Surrogate-model predictions for possibly hypothetical materials (not first-principles results)

When the (100) surface of LaYScAlO₆ [No. 7] is calculated with ML-r²SCAN, the IP is 5.93 eV.

We ran ML-r²SCAN on the (20-1) surface of Cs8V2In6Se23 [C2] and found that its IP is 4.26 eV.

We ran ML-r2SCAN+U on the (105) surface of Ca₂La₂Cu₃O₈ [No. 139] and found that its IP is 4.94 eV.

When the (021) surface of Li₈Mg₃Zn₃S₁₀ [No. 25] is calculated with ML-r²SCAN, the IP is 5.55 eV.

When the (102) surface of LiY(CN2)2 [Pbcn] is calculated with ML-r²SCAN, the IP is 5.69 eV.

When the (121) surface of TaNbO₅ [No. 62] is calculated with ML-r2SCAN+rVV10, the IP is 7.78 eV.

When the (001) surface of ZnInNOF₆ [No. 12] is calculated with ML-r²SCAN, the IP is 7.56 eV.

We ran ML-r2SCAN+rVV10 on the (100) surface of Li₂TiTe₃ [No. 36] and found that its IP is 5.34 eV.